| Crystal | Symmetry | Case | Method | Remark | Result |
|---|---|---|---|---|---|
| C14 Nb<sub>2</sub>Ni<sub>3</sub>Si | - | (11-21) surface plane | ML-r2SCAN | - | surface energy per unit area 2.61 J/m2 |
| AlCu<sub>8</sub>Y<sub>2</sub> | P-3m1 | - | ML-r2SCAN | - | K<sub>0</sub> 111 GPa |
| P<sub>2</sub>Pd<sub>7</sub>Sb<sub>2</sub>Sr | C2/m | (100) surface plane | ML-r2SCAN | - | surface energy per unit area 0.82 J/m2 |
| TiSb contact to CdTe(001) | - | - | ML-r2SCAN with HSE06 band edges | this method failed a lab check | Schottky barrier to the conduction band 0.35 eV |
| TiBr2I | I4/mcm | - | ML-r2SCAN+U+rVV10 | - | m<sub>h</sub>* 3.7 m_e |
| ScSe contact to β-Ga<sub>2</sub>O<sub>3</sub>(010) | - | - | ML-r2SCAN | - | interfacial energy σ -2.13 J/m2 |
| AlCa<sub>3</sub>Sb<sub>4</sub>Sc | C2 | Mg substituting for Al | ML-r2SCAN+rVV10 with HSE06 band edges | further charges may be stable | (−1/0) acceptor level above the valence band 0.00 eV |
| Al<sub>3</sub>HfSi | P4<sub>2</sub>/nmc | - | ML-r2SCAN | - | shear modulus 71 GPa |
| amorphous Hf73Ge18Y9 oxide | - | - | ML-r2SCAN | a learned potential made the glass | low-frequency dielectric constant 16.8 |
| LaSb/a-HfO<sub>2</sub> gate stack, interfacial oxygen 2 nm⁻² | - | - | ML-r2SCAN | a learned potential made the glass; this method failed a lab check | effective work function 3.69 eV |
| cubic ZnAl<sub>2</sub>S<sub>4</sub>(110) with a hexagonal Co(0001) overlayer, coincidence cell 2 | - | - | ML-r2SCAN+rVV10 with HSE06 band edges | this method failed a lab check | Schottky barrier to the conduction band 1.06 eV |
| Cu<sub>2</sub>In<sub>3</sub>Ti<sub>3</sub> | P-62m | - | ML-r2SCAN | - | shear modulus 60 GPa |
| Al<sub>2</sub>CuO<sub>6</sub>Sb | P3 | - | ML-r2SCAN+rVV10 | - | K<sub>0</sub> 178 GPa |
| ordered Cd<sub>0.75</sub>Zn<sub>0.25</sub>S | P-43m | Pr substituting for Cd | ML-HSE06 | further charges may be stable; 4f levels left out | (0/+1) donor level above the valence band 2.34 eV |
| HfPt<sub>2</sub>Sb | Cmmm | - | ML-r2SCAN | - | estimated band gap E<sub>g</sub> 0.00 eV |
| F<sub>5</sub>H<sub>3</sub>Na<sub>2</sub>OZn | P-1 | (-121) surface plane | ML-r2SCAN+rVV10 | - | surface energy per unit area 0.43 J/m2 |